Approximate values: calculated results with some random noise added.

Note that the approximate r²SCAN trap level Et − Ev (0/-1) for the O-Re pair (O_Se–Re_W) in 2H-WSe₂ is 1.49 eV.
With exchange and correlation described by approximate r²SCAN, the activation energy of the diffusion coefficient for the Cr–vacancy pair moving on the Cu sublattice in fcc Cu (Fm3̄m, #225) is 1.80 eV.
For reference, the approximate r²SCAN lowest total energy found for defects 4.57 Å apart minus that of the nearest pair in the +3 charge state for the Ga-vacancy pair (Ga_Zn–V_O) in B4 ZnO is -0.61 eV.
Here the conduction band offset (InF₃ relative to RuAl₂) for R-3c InF3(10-14) on Fddd RuAl2(101) is given by approximate r²SCAN+rVV10 with HSE06 band edges as about 0.73 eV.
